This document contains no calculations or measurements, only machine-learned estimates of what each named method would give. Some random noise has been added.

The ML-HSE06 functional places the defect-pair binding energy (all species neutral, positive for attraction) for Ca occupying one Cu site and one Ni atom in place of a host Cu atom on neighbouring sites in Cu2O (Pn-3m) at 0.7 eV.
Within ML-HSE06, the defect-defect binding energy for the Sb-on-Ga substitution and Au at an interstitial site in adjacent positions in the In0.5Ga0.5As, with In and Ga in alternate (001) planes (the real alloy is mostly random) lattice (remark: all defects neutral) comes to about 1.08 eV.
For the pair dissociation energy (energy needed to split the neutral pair into isolated neutral defects) of the nearest-neighbour pair of the Ta interstitial and a single Ca atom replacing B in bulk hexagonal BN, ML-HSE06 yields 5.4 eV.
Note on the As-on-Ca substitution and the Na_i defect side by side in CaF2: association energy (energy released on pairing, with all species neutral) with ML-HSE06 is 1.02 eV.
The defect-pair binding energy (all species neutral, positive for attraction) obtained with ML-HSE06 for the nearest-neighbour configuration of the N_F substitutional defect and the Li_Ca substitutional defect in fluorite CaF2 is about 1.7 eV.
For substitutional Cl on the O site immediately neighbouring the Ta_Sn substitutional defect in litharge-type SnO, the pair binding energy (energy of the isolated neutral defects minus that of the neutral pair) at the ML-HSE06 level of theory is -0.18 eV.
ML-HSE06 defect-defect binding energy for the nearest-neighbour pair of the Na_i defect and a single Pt interstitial in wurtzite ZnO (remark: all defects neutral): about 2.1 eV.
